# Estimates from a network trained on simulations for possibly hypothetical materials (not first-principles results)

1. BaIn (Pmma): ML-r²SCAN reflectance dip wavelength 648 nm
2. AlHfPd2 (P63/mmc): ML-r²SCAN reflectance dip wavelength 627 nm
3. Ag12Ca3Sb9Ti5 (P4/mbm): ML-r²SCAN reflectance dip wavelength 520 nm
4. Tb5Zr2Nb8N4 (R-3m): ML-r²SCAN reflectance dip wavelength 488 nm
5. Sr3Pt2Sn3 (P-62m): ML-r²SCAN reflectance dip wavelength 442 nm
6. CoGaNbRh (F-43m): ML-r²SCAN reflectance dip wavelength 515 nm
7. arsenic monoselenide (P-6m2): ML-r²SCAN reflectance dip wavelength 552 nm
8. GeRh4Sn3 (Pm): ML-r²SCAN reflectance dip wavelength 459 nm
9. Al9Co2Cs (P6/mmm): ML-r²SCAN reflectance dip wavelength 466 nm
10. InPtS4 (C2/m): ML-r2SCAN+rVV10 reflectance dip wavelength 603 nm
11. MgZn2 (P6/mmm): ML-r²SCAN reflectance dip wavelength 556 nm
12. Pd2TiZn (R-3m): ML-r²SCAN reflectance dip wavelength 494 nm
13. Al2As3Ti (P3m1): ML-r²SCAN reflectance dip wavelength 581 nm
14. Ga5La3RuY (P4/mmm): ML-r²SCAN reflectance dip wavelength 543 nm
15. Mg3InBr2 (P4/mmm): ML-r²SCAN reflectance dip wavelength 487 nm
16. Ga2GeTe4 (I-42m): ML-r2SCAN+rVV10 reflectance dip wavelength 558 nm
17. La3Pd4Sb4 (P4/mmm): ML-r²SCAN reflectance dip wavelength 532 nm
18. AuCa2Zn3 (Fmmm): ML-r²SCAN reflectance dip wavelength 585 nm
19. SrGa3Al (I4mm): ML-r²SCAN reflectance dip wavelength 626 nm
20. RhPtZnCu (I-43m): ML-r²SCAN reflectance dip wavelength 555 nm
21. Ti4Mn6Ge5Pd5 (Fm-3m): ML-r²SCAN reflectance dip wavelength 501 nm
22. Ag7TaTe23 (P2/c): ML-r2SCAN+rVV10 reflectance dip wavelength 485 nm
23. Al20Fe3La2Ni (Fmmm): ML-r²SCAN reflectance dip wavelength 483 nm
24. Ca2Ge3Pt (P-6): ML-r²SCAN reflectance dip wavelength 680 nm
25. Ti10Al2Ga3Pd15 (P63/mmc): ML-r²SCAN reflectance dip wavelength 458 nm
26. B6LiTa2 (P6/mmm): ML-r²SCAN reflectance dip wavelength 511 nm
27. Al3B10CSc4 (Cmmm): ML-r²SCAN reflectance dip wavelength 485 nm
28. Al2MnCoPt2Ga2 (P-4m2): ML-r²SCAN reflectance dip wavelength 581 nm
29. PbNbS2 (P63/mmc): ML-r²SCAN reflectance dip wavelength 591 nm
30. RhAsSe4 (P2/m): ML-r2SCAN+rVV10 reflectance dip wavelength 650 nm
31. CoMn3W2 (R-3m): ML-r²SCAN reflectance dip wavelength 509 nm
32. Ag3Br3F (Cmcm): ML-r2SCAN+rVV10 reflectance dip wavelength 581 nm